Rough figures, taken from calculations and perturbed at random

{"compound": "4H-SiC", "system": "P-C pair (P(C)–Cᵢ)", "method": "approximate HSE", "(2+/+) level relative to the valence band maximum [eV]": 1.13}
{"compound": "GaN", "system": "B-Mn pair (B(Ga)–Mn(Ga))", "method": "approximate HSE", "(0/-) level relative to the valence band maximum [eV]": 1.75}
{"compound": "Si", "system": "Ge–vacancy pair (Ge(Si)–V(Si))", "method": "approximate HSE", "(0/-) level relative to the valence band maximum [eV]": 0.45}
{"compound": "GaAs", "system": "Cu-vacancy pair (Cu(Ga)–V(As))", "method": "approximate HSE", "remark": "the host may rearrange around Cu_Ga–v_As(-3)", "(-/3-) level relative to the valence band maximum [eV]": 1.48}
{"compound": "beta-Ga2O3", "space_group": "C2/m", "system": "Fe on Ga's site next to S on O's site", "method": "approximate HSE", "remark": "Fe_Ga–S_O(+6) may not be converged; Fe_Ga–S_O(+5) may not be converged; the host may rearrange around Fe_Ga–S_O(+5); the host may rearrange around Fe_Ga–S_O(+6)", "(6+/5+) level relative to the valence band maximum [eV]": 0.84}
{"compound": "zircon-type HfSiO₄", "system": "La-La pair (La(Hf)–La(Hf))", "method": "approximate HSE", "(0/-) level relative to the valence band maximum [eV]": 0.14}
{"compound": "C", "space_group": "Fd-3m", "system": "S-S pair (S(C)–S(C))", "method": "approximate HSE", "(+/0) level relative to the valence band maximum [eV]": 2.83}
{"compound": "wurtzite AlN", "space_group": "P63mc", "system": "Hf on Al's site next to interstitial H", "method": "approximate HSE", "(0/-) level relative to the valence band maximum [eV]": 5.61}
{"compound": "2H-WSe₂", "space_group": "P6₃/mmc", "system": "W vacancy", "method": "approximate HSE", "remark": "at or just beyond a band edge in HSE06", "(+/0) level relative to the valence band maximum [eV]": -0.04}
{"compound": "alpha-Al₂O₃", "system": "N-Si pair (N(O)–Si(Al))", "method": "approximate HSE", "(3+/2+) level relative to the valence band maximum [eV]": 0.86}
{"compound": "ferroelectric orthorhombic HfO₂", "system": "Sr-Sr pair (Sr(Hf)–Sr(Hf))", "method": "approximate HSE", "(0/-) level relative to the valence band maximum [eV]": 0.87}
{"compound": "ordered Hf₀.₅Zr₀.₅O₂", "space_group": "Pc", "system": "Ga-Sr pair (Ga(Hf)–Sr(Hf)), an ordered alloy", "method": "approximate HSE", "remark": "the host may rearrange around Ga_Hf–Sr_Hf(-1)", "(-/3-) level relative to the valence band maximum [eV]": 2.12}
{"compound": "beta-Si₃N₄", "space_group": "P6₃/m", "system": "Mg-P pair (Mg(Si)–P(Si))", "method": "approximate HSE", "(-/3-) level relative to the valence band maximum [eV]": 5.28}
{"compound": "hexagonal La₂O₃", "system": "Al dopant on a La site", "method": "approximate HSE", "(+/0) level relative to the valence band maximum [eV]": 0.55}
{"compound": "bixbyite In₂O₃", "system": "Mg-Ti pair (Mg(In)–Ti(In))", "method": "approximate HSE", "(+/0) level relative to the valence band maximum [eV]": 0.17}
{"compound": "GaP", "system": "Te-Te pair (Te(P)–Te(P))", "method": "approximate HSE", "remark": "the host may rearrange around Te_P–Te_P(0)", "(2+/0) level relative to the valence band maximum [eV]": 2.22}
{"compound": "InP", "system": "Cd-vacancy pair (Cd(In)–V(In))", "method": "approximate HSE", "remark": "Cd_In–v_In(0) can rearrange into a lower defect; the host may rearrange around Cd_In–v_In(0); Cd_In–v_In can rearrange into a lower defect", "(0/3-) level relative to the valence band maximum [eV]": 1.4}
{"compound": "cubic BAs", "system": "As-Si pair (As(B)–Si(B))", "method": "approximate HSE", "(0/-) level relative to the valence band maximum [eV]": 1.51}
{"compound": "rutile GeO2", "space_group": "P42/mnm", "system": "As on Ge's site next to Sb on Ge's site", "method": "approximate HSE", "(2+/0) level relative to the valence band maximum [eV]": 2.77}
{"compound": "CaF₂", "space_group": "Fm-3m", "system": "La-O pair (La(Ca)–O(F))", "method": "approximate HSE", "(+/0) level relative to the valence band maximum [eV]": 2.77}
{"compound": "monoclinic ZrO2", "space_group": "P21/c", "system": "Mg on Zr's site next to Nb on Zr's site", "method": "approximate HSE", "remark": "the host may rearrange around Mg_Zr–Nb_Zr(+2); the host may rearrange around Mg_Zr–Nb_Zr(+1)", "(2+/+) level relative to the valence band maximum [eV]": 0.11}
{"compound": "alpha-quartz SiO₂", "space_group": "P3₂21", "system": "As-C pair (As(Si)–C(Si))", "method": "approximate HSE", "remark": "the host may rearrange around As_Si–C_Si(-1)", "(+/-) level relative to the valence band maximum [eV]": 4.01}
{"compound": "C-type Sc₂O₃", "system": "vacancy-H pair (V(Sc)–Hᵢ)", "method": "approximate HSE", "remark": "the host may rearrange around v_Sc–H_i(+1)", "(+/0) level relative to the valence band maximum [eV]": 1.69}
{"compound": "zinc-blende Si₀.₅Ge₀.₅", "space_group": "F-43m", "system": "silicon divacancy (V(Si)–V(Si)), an ordered alloy", "method": "approximate HSE", "remark": "v_Si–v_Si(+1) can rearrange into a lower defect; v_Si–v_Si(0) can rearrange into a lower defect; v_Si–v_Si can rearrange into a lower defect", "(+/0) level relative to the valence band maximum [eV]": 0.09}